# Surrogate-model predictions for known or invented materials

We ran ML-DFT (r2SCAN) on zirconium molybdenum oxide (ZrMo2O6) (#155) and found that its predicted bandgap energy is 0.0 eV.

We ran ML-DFT (r2SCAN) on Ti4VFe6Ge5C (I4/mmm) and found that its predicted bandgap energy is 0.0 eV.